Formula & Theory & Remark & Result \\
\hline
a-Y$_{0.7}$Ge$_{0.3}$O$_{1.65}$/4H-SiC gate stack & ML-r2SCAN with hybrid band edges & a learned potential made the glass; this method failed a lab check & conduction-edge offset (Y$_{0.7}$Ge$_{0.3}$O$_{1.65}$ minus 4H-SiC) 0.24 eV \\
a-Ba$_{0.7}$Mg$_{0.3}$O/GaN gate stack & ML-r2SCAN with hybrid band edges & a learned potential made the glass; this method failed a lab check & conduction-edge offset (Ba$_{0.7}$Mg$_{0.3}$O$_{1}$ minus GaN) 1.07 eV \\
a-Ga$_{0.7}$Ca$_{0.3}$O$_{1.35}$/GaN gate stack & ML-r2SCAN with hybrid band edges & a learned potential made the glass; this method failed a lab check & conduction-edge offset (Ga$_{0.7}$Ca$_{0.3}$O$_{1.35}$ minus GaN) 0.72 eV \\
a-Zr$_{0.7}$Al$_{0.3}$O$_{1.13}$N$_{0.48}$/GaN gate stack & ML-r2SCAN with hybrid band edges & a learned potential made the glass; this method failed a lab check & conduction-edge offset (Zr$_{0.7}$Al$_{0.3}$O$_{1.13}$N$_{0.48}$ minus GaN) 0.91 eV \\
a-Ca$_{0.6}$Ge$_{0.4}$O$_{1.2}$N$_{0.13}$/4H-SiC gate stack & ML-r2SCAN with hybrid band edges & a learned potential made the glass; this method failed a lab check & conduction-edge offset (Ca$_{0.6}$Ge$_{0.4}$O$_{1.2}$N$_{0.13}$ minus 4H-SiC) -0.26 eV \\
a-Mg$_{0.7}$La$_{0.3}$O$_{1.59}$N$_{0.18}$/4H-SiC gate stack & ML-r2SCAN with hybrid band edges & a learned potential made the glass; this method failed a lab check & conduction-edge offset (Mg$_{0.7}$La$_{0.3}$O$_{1.59}$N$_{0.18}$ minus 4H-SiC) 0.15 eV \\
amorphous LaScO3 on SiGe3 & ML-r2SCAN with hybrid band edges & a learned potential made the glass; this method failed a lab check & conduction-edge offset (LaScO$_{3}$ minus SiGe$_{3}$) 2.50 eV \\
amorphous Nb0.8Si0.2N1.6 on GaN & ML-r2SCAN with hybrid band edges & a learned potential made the glass; this method failed a lab check & conduction-edge offset (Nb$_{0.8}$Si$_{0.2}$N$_{1.6}$ minus GaN) 0.09 eV \\
amorphous Mg0.8Ga0.2O1.1 on Ga2AsP & ML-r2SCAN with hybrid band edges & a learned potential made the glass; this method failed a lab check & conduction-edge offset (Mg$_{0.8}$Ga$_{0.2}$O$_{1.1}$ minus Ga$_{2}$AsP) 0.73 eV \\
a-Nb$_{0.9}$Hf$_{0.1}$O$_{2.45}$/InGaAs$_{2}$ gate stack & ML-r2SCAN with hybrid band edges & a learned potential made the glass; this method failed a lab check & conduction-edge offset (Nb$_{0.9}$Hf$_{0.1}$O$_{2.45}$ minus InGaAs$_{2}$) 1.48 eV \\
a-La$_{0.8}$In$_{0.2}$O$_{1.5}$/ML MoS$_{2}$ gate stack & ML-r2SCAN with hybrid band edges & a learned potential made the glass; this method failed a lab check & conduction-edge offset (La$_{0.8}$In$_{0.2}$O$_{1.5}$ minus MoS$_{2}$) 3.15 eV \\
a-Ga$_{0.8}$Hf$_{0.2}$O$_{1.37}$N$_{0.15}$/GaAs gate stack & ML-r2SCAN with hybrid band edges & a learned potential made the glass; this method failed a lab check & conduction-edge offset (Ga$_{0.8}$Hf$_{0.2}$O$_{1.37}$N$_{0.15}$ minus GaAs) 0.36 eV \\
a-Hf$_{0.6}$Ho$_{0.4}$O$_{1.8}$/GaN gate stack & ML-r2SCAN with hybrid band edges & a learned potential made the glass; this method failed a lab check; 4f levels left out & conduction-edge offset (Hf$_{0.6}$Ho$_{0.4}$O$_{1.8}$ minus GaN) 1.75 eV \\
a-GaO$_{0.91}$N$_{0.39}$/SiGe$_{3}$ gate stack & ML-r2SCAN with hybrid band edges & a learned potential made the glass; this method failed a lab check & conduction-edge offset (Ga$_{1}$O$_{0.91}$N$_{0.39}$ minus SiGe$_{3}$) -0.12 eV \\
a-Ge$_{0.7}$Zr$_{0.3}$O$_{2}$/GaN gate stack & ML-r2SCAN with hybrid band edges & a learned potential made the glass; this method failed a lab check & conduction-edge offset (Ge$_{0.7}$Zr$_{0.3}$O$_{2}$ minus GaN) 1.39 eV \\
a-BeO/ML MoSe$_{2}$ gate stack & ML-r2SCAN with hybrid band edges & a learned potential made the glass; this method failed a lab check & conduction-edge offset (BeO minus MoSe$_{2}$) 3.61 eV \\